These calculated values have been blurred a little, so none is exact.

Turning to titanium incorporated on the gallium sublattice adjacent to hafnium incorporated on the gallium sublattice (Ti_Ga–Hf_Ga) in monoclinic Ga2O3, the approximate HSE binding energy E_b (positive if bound) for Hf_Ga^{•} + Ti_Ga^{×} → (Hf_Ga–Ti_Ga)^{•} amounts to about 0.11 eV.
According to approximate r2SCAN with HSE06 band edges, the Schottky barrier Φ_n for Er3Si5 on Si(110), with segregated Ir (remark: this method failed its lab check; 4f levels left out) equals 0.49 eV.
Going by approximate r²SCAN, the double donor level (1+/2+) above E_v for tungsten incorporated on the hafnium sublattice adjacent to scandium incorporated on the hafnium sublattice (W_Hf–Sc_Hf) in ordered Hf0.5Zr0.5O2 (#7, ordered alloy) should be -0.2 eV.
Our approximate r2SCAN+rVV10 with HSE06 band edges estimate of the CBO (top layer relative to the bottom layer) for 1L-PtSSe/1L-platinum diselenide is about 0.39 eV.
